{"compound": "C₅H₇N₅O₂S", "space_group": "P2₁/c", "method": "ML-DFT-r2SCAN", "effective mass of electrons [m_e]": 6.9}
{"compound": "CuPO3", "space_group": "R-3", "method": "ML-PBEsol+U", "static dielectric constant": 6.6}